Machine-learning estimates for materials that may not exist.

[ML-RPBE] AuScTe3(111) surface in P21/m, monoclinic: γ_surf = 0.06 J/m²